* C12H15N5O5 in P-1: ML-r²SCAN+rVV10 shear modulus 6 GPa
* β-In0.5Ga1.5O3/β-Al1.5In0.25Ga0.25O3 on β-Ga2O3(010): an ML model of a dielectric-dependent hybrid+SOC (remark: this method failed a lab check) hole barrier from the first layer into the second 0.2 eV
* interface between Rh(001) and δ-MoN-type MoN(0001): ML-r²SCAN+rVV10 (remark: this method failed a lab check) work of separation 3.9 J/m²
* Be11CN6(10-14) slab in R3: ML-r²SCAN ionization potential 4.2 eV
* melilite-type Ba2MnSi2O7: ML-r²SCAN+U shear modulus 38 GPa
* Ca3Al2Si3O12 in Ia-3d, temperature: 300: ML-r²SCAN mean lattice thermal conductivity with one isotope of each element at 300 K by the Boltzmann equation in r2SCAN 11 W/(m K)
* HgMn2Se4 in I41/amd: ML-r²SCAN resistivity at 300 K 113 μΩ cm
* Ra2PuN3 in Cmcm, (150) surface: ML-r²SCAN ionization potential 1.8 eV
* NaTiTl2V3O11 in C2/c: ML-HSE electronic permittivity 4.1
* I4/mmm TiAl3(101) on R-3m Sb(0001): ML-r²SCAN+rVV10 (remark: this method failed a lab check) work of separation 1.5 J/m²
* CaY4O6 in Cmcm, (001) surface: ML-r²SCAN work function 3.1 eV
* Ca3USc2P6 in C2/m, U monovacancy: ML-r²SCAN with HSE06 band edges (remark: further charges may be stable) transition level above valence band (0/-1) 0.8 eV
* amorphous Ti59As27Al14 oxynitride with 16% N: an ML model of a learned potential density 4.1 g/cm³
* Nb2Al6Zn6Si3O24 in R-3: ML-r²SCAN electronic permittivity 3.9
* W3Mo4 in I4/mmm: ML-r²SCAN energy of formation 0.0 eV per atom
* Mg3Pt3Ag2B in C2/m, (10-1) surface: ML-r²SCAN work function 4.1 eV
* Sr2CuHgO4(111) slab in P4/mmm: ML-r²SCAN surface energy 0.8 J/m²
* TiMn4Al in F-43m: ML-r²SCAN plasma frequency 2.4 eV
* Cr2Ge2Pd6C3 in Pm: ML-r²SCAN, quasi-harmonic to first order mean linear thermal expansion at 300 K by r2SCAN 11 10⁻⁶/K
* Pb3SnO5 in P21: ML-DD-r²SCANH with spin-orbit coupling predicted band gap 3.5 eV
* Ba2Al in C2/m: ML-r²SCAN plasma frequency 1.8 eV
* ML PdS2 contacted by CoSi2(111): ML-r²SCAN+rVV10 unrelaxed work of separation 1.1 J/m²
* BaZrO3 (BZO) in R-3c, Cl-on-O substitution, in the growth that favours it most: ML-r²SCAN with HSE06 band edges (remark: further charges may be stable) formation energy with Fermi level in mid gap 1.0 eV
* Ge6GaN5 in P63/mcm, at 300 K: ML-r²SCAN isotopically pure lattice thermal conductivity 24 W/(m K)